Neural-network predictions for materials that may not exist (not first-principles results):

Calculations on PdSn<sub>3</sub>O [Pm-3m] with ML-DFT (r2SCAN) yield an unscreened plasma frequency of 4.92 eV.
Calculations on Fr2K6Hg2O7F3 [Cm] with ML-DFT (r2SCAN) yield an unscreened plasma frequency of 0.39 eV.
With ML-DFT (r2SCAN), we obtain for Pd<sub>2</sub>Cu<sub>4</sub>In<sub>5</sub>Zn<sub>5</sub> [Imm2] an unscreened plasma frequency of 6.46 eV.
Calculations on GaPt<sub>2</sub>MnZn [Pmma] with ML-DFT (r2SCAN) yield an unscreened plasma frequency of 4.48 eV.
With ML-DFT (r2SCAN), we obtain for W<sub>3</sub>Pt<sub>9</sub>Be<sub>13</sub>Eu [C222<sub>1</sub>] an unscreened plasma frequency of 2.80 eV.
Calculations on PtCuLaCa [F-43m] with ML-DFT (r2SCAN) yield an unscreened plasma frequency of 4.75 eV.
Calculations on Mo<sub>3</sub>W<sub>2</sub>V<sub>2</sub> [C2/m] with ML-DFT (r2SCAN) yield an unscreened plasma frequency of 6.43 eV.
Calculations on AlLa<sub>4</sub>P<sub>4</sub> [P4<sub>2</sub>/nmc] with ML-r²SCAN+rVV10 yield an unscreened plasma frequency of 2.59 eV.